## CuInZrS3 (P21/m), (21-1) surface
ML-DFT (r2SCAN) results
E_vac − E_VBM: 5.0 eV

## Ni2PdIn (F-43m), (331) surface
ML-r2SCAN+rVV10 results
specific surface energy: 1.8 J m-2